Output of a DFT surrogate.

With ML-r2SCAN+rVV10, we obtain for BaGeSe₂ (space group No. 1) (remark: without LO-TO splitting) a highest Γ-point phonon frequency of 249 1/cm.